Neural-network predictions:

Task: estimate the ML-r2SCAN result for ZrAu4Os [F-43m].
Answer: spin polarisation at the Fermi level -9 %

Task: estimate the ML-r2SCAN result for Mg6Mn4CoIr5Pt [P1].
Answer: spin polarisation at the Fermi level 6 %